These calculated values have been blurred a little, so none is exact.

As for the (C<sub>Al</sub>–Ca<sub>Al</sub>) defect complex in alpha-aluminum oxide (R-3c), the binding energy (positive means attraction) for neutral pair from neutral constituents with approximate HSE06 hybrid DFT comes out at 4.9 eV.
The value we adopt for the approximate r2SCAN meta-GGA ΔE<sub>m</sub> for 3D migration of Ca migration by the interstitial mechanism in In2O3 (Ia-3, bixbyite, charge +2) is about 1.94 eV.
Approximate HSE06 hybrid DFT segregation energy E<sub>seg</sub> from the GaAs interior for sulfur substituted for arsenic at the interface of Al<sub>0.25</sub>Ga<sub>0.75</sub>As grown on GaAs(001) (1.56×10¹⁴ cm⁻²): -0.03 eV.
Approximate r²SCAN+rVV10 with HSE06 band edges | mullite-type Bi<sub>2</sub>Al<sub>4</sub>O<sub>9</sub> (010) covered by tetragonal SnO<sub>2</sub> (100) | CBO (film − the substrate) | -2.39 eV
Result for the Ru (11-21) grain boundary with S at interstitial site 1, approximate r²SCAN (VASP, on a learned potential's structure, cutoff ev: 450, mesh ang: 32, semicore: True) level, per-defect segregation energy: about -1.1 eV.
Estimated metastable (+2/+1) thermodynamic transition level above the valence band edge for O on N's site next to S on N's site in BN (F-43m) (approximate r2SCAN meta-GGA): about 3.9 eV.
Property: energy of the highest-lying transition state in which the impurity atom moves; system: nitrogen-vacancy-assisted migration of nitrogen-site fluorine in rock salt zirconium mononitride; approximate r2SCAN meta-GGA value: 0.4 eV.
When the (Zn<sub>Al</sub>–Zr<sub>Al</sub>) defect complex in α-aluminum oxide is treated with approximate r2SCAN meta-GGA, the binding energy (positive means attraction) for Zn<sub>Al</sub>′ + Zr<sub>Al</sub><sup>•</sup> -> (Zn<sub>Al</sub>–Zr<sub>Al</sub>)<sup>×</sup> is about 0.8 eV.
